Surrogate-model predictions

HfO₂ (space group Pca2₁, no. 29), C_O-Nb_Hf complex by ML-estimated HSE -> pairing energy ((C_O–Nb_Hf)[5-] from C_O[2-] + Nb_Hf[3-], positive if bound) -0.3 eV